Neural-network predictions for possibly hypothetical materials:

With ML-r2SCAN+rVV10 on a learned potential's paths, we obtain for migration of the fluorine vacancy in F12Sb2Zn (P-1) (ion charge: -1, path: the easiest) a migration barrier of 0.58 eV.